Q: What does ML-r2SCAN give for ScAg3 (space group Fm-3m, No. 225)?
A: The bulk modulus is 99 GPa.

Task: estimate the ML-r2SCAN result for TiNiZn2 (space group Fm-3m, No. 225).
Answer: bulk modulus 146 GPa

Q: What does ML-r2SCAN give for TiTa2CN2 (space group R-3m, No. 166)?
A: The bulk modulus is 328 GPa.

Task: estimate the ML-r2SCAN result for La4TiMo2N7 (space group P4/mmm, No. 123).
Answer: bulk modulus 171 GPa

Task: estimate the ML-r2SCAN result for SrNa2SiSeS3 (space group P1, No. 1).
Answer: bulk modulus 32.5 GPa

Q: What does ML-r2SCAN give for Ru7Nb3O20 (space group P2/c)?
A: The bulk modulus is 237 GPa.

Q: What does ML-r2SCAN give for Zr15ReO32 (space group P1, No. 1)?
A: The bulk modulus is 200 GPa.

Task: estimate the ML-r2SCAN result for SeFe2Ru (space group F-43m, No. 216).
Answer: bulk modulus 136 GPa

Q: What does ML-r2SCAN give for Li8GePb3F24 (space group P-31m, No. 162)?
A: The bulk modulus is 51.8 GPa.

Q: What does ML-r2SCAN+U give for CoIn11Mo12O48 (space group Cm, No. 8)?
A: The bulk modulus is 186 GPa.

Task: estimate the ML-r2SCAN result for ThSiH2 (space group P3m1, No. 156).
Answer: bulk modulus 95 GPa

Q: What does ML-r2SCAN+rVV10 give for CaLa6Mg (space group C2/m, No. 12)?
A: The bulk modulus is 24.6 GPa.

Q: What does ML-r2SCAN give for SrMg3Al8 (space group P3m1)?
A: The bulk modulus is 63 GPa.

Q: What does ML-r2SCAN+U+rVV10 give for PtTiSF6 (space group P212121)?
A: The bulk modulus is 25.7 GPa.

Task: estimate the ML-r2SCAN result for Ca6MgAg2 (space group P-3m1, No. 164).
Answer: bulk modulus 24.7 GPa

Q: What does ML-r2SCAN give for AlAgPd26Au3 (space group Imm2, No. 44)?
A: The bulk modulus is 177 GPa.

Q: What does ML-r2SCAN give for LaYAl2O6 (space group Pmn21)?
A: The bulk modulus is 205 GPa.

Q: What does ML-r2SCAN give for Y4PNS2 (space group Cmmm, No. 65)?
A: The bulk modulus is 105 GPa.

Q: What does ML-r2SCAN give for Li2MgZnHf12N16 (space group P4/mmm, No. 123)?
A: The bulk modulus is 245 GPa.

Task: estimate the ML-r2SCAN result for Mg12BeS13 (space group R3, No. 146).
Answer: bulk modulus 63 GPa

Task: estimate the ML-r2SCAN result for Hf5GaSb3 (space group P6_3/mcm, No. 193).
Answer: bulk modulus 129 GPa

Q: What does ML-r2SCAN give for MgZn8In3Ag4 (space group Imm2)?
A: The bulk modulus is 76 GPa.

Task: estimate the ML-r2SCAN+rVV10 result for Sr8BiSb5 (space group R-3, No. 148).
Answer: bulk modulus 32.7 GPa

Q: What does ML-r2SCAN+rVV10 give for La4SnAs2S (space group P2/m)?
A: The bulk modulus is 66 GPa.

Task: estimate the ML-r2SCAN result for ZnMnO3 (space group R-3).
Answer: bulk modulus 194 GPa

Q: What does ML-r2SCAN give for Mg9MnIn2Ir6 (space group I-4, No. 82)?
A: The bulk modulus is 112 GPa.

Q: What does ML-r2SCAN give for ErWN2 (space group Pnma, No. 62)?
A: The bulk modulus is 262 GPa.

Task: estimate the ML-r2SCAN result for La2YAlC (space group P4/mmm, No. 123).
Answer: bulk modulus 65 GPa

Task: estimate the ML-r2SCAN result for CuNi3Sn8IrRh6 (space group Cmce, No. 64).
Answer: bulk modulus 162 GPa

Q: What does ML-r2SCAN+rVV10 give for Al7TlTe4Se8S8 (space group C2, No. 5)?
A: The bulk modulus is 21.1 GPa.

Q: What does ML-r2SCAN+rVV10 give for SrSm3ThIn3S12 (space group P2)?
A: The bulk modulus is 71 GPa.

Task: estimate the ML-r2SCAN+U result for La2LuScTeO9 (space group P312, No. 149).
Answer: bulk modulus 138 GPa